At the ML-r2SCAN meta-GGA level, Au and As on each other's sites in AsAuSc2 [Cmcm] (charge: 0) shows an E_f (close antisite pair) of 1.04 eV. At the ML-r2SCAN meta-GGA level, Ga and Ge on each other's sites in SrGaGe [P-6m2] (charge: 0) shows an E_f (close antisite pair) of 0.22 eV. According to ML-r2SCAN+rVV10, Pb and S on each other's sites in CoPbPd3S3 [P-1] (charge: 0) has an E_f (close antisite pair) of 2.51 eV. At the ML-r2SCAN+rVV10 level, Ti and La on each other's sites in La3NTi [Pm-3m] (charge: 0) shows an E_f (close antisite pair) of 2.04 eV. At the ML-r2SCAN meta-GGA level, B and Co on each other's sites in AlBCo2 [P21/c] (charge: 0) shows an E_f (close antisite pair) of 2.99 eV. According to ML-r2SCAN meta-GGA, Ge and Ag on each other's sites in Ag2Ge2Ho [I4/mmm] (charge: 0) has an E_f (close antisite pair) of 0.98 eV. According to ML-r2SCAN+U, Pb and Ti on each other's sites in BaTi3Pb2O6 [P3m1] (charge: 0) has an E_f (close antisite pair) of 2.67 eV. According to ML-r2SCAN meta-GGA, Cl and N on each other's sites in C6H14Cl2N2O2Pt [Pc] (charge: 0) has an E_f (close antisite pair) of 3.29 eV. According to ML-r2SCAN meta-GGA, Ca and Au on each other's sites in Au2Ca5Ga [I4/mcm] (charge: 0) has an E_f (close antisite pair) of 1.88 eV. At the ML-r2SCAN+rVV10 level, As and S on each other's sites in As2S3 [C2/m] (charge: 0) shows an E_f (close antisite pair) of 1.76 eV. According to ML-r2SCAN meta-GGA, Ca and Sn on each other's sites in LiCaSn [P63/mmc] (charge: 0) has an E_f (close antisite pair) of 2.98 eV. According to ML-r2SCAN meta-GGA, Cu and Hf on each other's sites in Cu2Hf [Imma] (charge: 0) has an E_f (close antisite pair) of 1.87 eV. According to ML-r2SCAN meta-GGA, Co and Al on each other's sites in AlCoPt4Rh3 [P-3m1] (charge: 0) has an E_f (close antisite pair) of -0.01 eV. According to ML-r2SCAN meta-GGA, Ni and V on each other's sites in V3Ni [Pm-3n] (charge: 0) has an E_f (close antisite pair) of 0.63 eV. According to ML-r2SCAN+rVV10, Te and Se on each other's sites in Sb4Se3Te3 [Pmc21] (charge: 0) has an E_f (close antisite pair) of 0.03 eV. According to ML-r2SCAN meta-GGA, Sn and Hf on each other's sites in HfSn [P213] (charge: 0) has an E_f (close antisite pair) of 2.48 eV. At the ML-r2SCAN meta-GGA level, Co and Al on each other's sites in Co2AlB2 [I41/amd] (charge: 0) shows an E_f (close antisite pair) of 2.47 eV. According to ML-r2SCAN meta-GGA, Pd and Zr on each other's sites in Pd3Zr4 [P6/mmm] (charge: 0) has an E_f (close antisite pair) of 1.44 eV. According to ML-r2SCAN meta-GGA, Pt and Eu on each other's sites in Eu5Pt2 [C2/c] (charge: 0) has an E_f (close antisite pair) of 3.00 eV. According to ML-r2SCAN meta-GGA, Au and Be on each other's sites in AuBe7Si [P-3m1] (charge: 0) has an E_f (close antisite pair) of 0.40 eV. According to ML-r2SCAN meta-GGA, Pt and Zn on each other's sites in BaGa2PtZn [P21/m] (charge: 0) has an E_f (close antisite pair) of 0.33 eV. At the ML-r2SCAN+rVV10 level, Ag and Ga on each other's sites in Ag2BGaS4 [R3m] (charge: 0) shows an E_f (close antisite pair) of 0.79 eV. At the ML-r2SCAN meta-GGA level, Ru and La on each other's sites in La8CoNi2Ru [P2/m] (charge: 0) shows an E_f (close antisite pair) of 3.49 eV. At the ML-r2SCAN meta-GGA level, Pt and Ti on each other's sites in Au2Pt9Sn6Ti3 [P3m1] (charge: 0) shows an E_f (close antisite pair) of 1.25 eV. At the ML-r2SCAN+rVV10 level, Sn and Ag on each other's sites in AgS4ScSn [Imma] (charge: 0) shows an E_f (close antisite pair) of 0.99 eV. According to ML-r2SCAN meta-GGA, Ti and Se on each other's sites in O4SeTi [Pna21] (charge: 0) has an E_f (close antisite pair) of 1.57 eV. According to ML-r2SCAN meta-GGA, Ga and Al on each other's sites in AlGa3 [Imm2] (charge: 0) has an E_f (close antisite pair) of -0.01 eV. At the ML-r2SCAN meta-GGA level, Nb and Mn on each other's sites in AsMn3NbPSb [I4/mmm] (charge: 0) shows an E_f (close antisite pair) of 1.23 eV. According to ML-r2SCAN meta-GGA, Si and Rb on each other's sites in CdO4Rb2Si [C2221] (charge: 0) has an E_f (close antisite pair) of 5.92 eV. At the ML-r2SCAN+rVV10 level, Te and V on each other's sites in VTe5 [Cmcm] (charge: 0) shows an E_f (close antisite pair) of 2.04 eV. At the ML-r2SCAN meta-GGA level, Er and Na on each other's sites in NaErHf2Cd2O8 [Cmce] (charge: 0) shows an E_f (close antisite pair) of 0.92 eV. At the ML-r2SCAN meta-GGA level, Ga and Zr on each other's sites in CGaScZr2 [P4/mmm] (charge: 0) shows an E_f (close antisite pair) of 3.89 eV.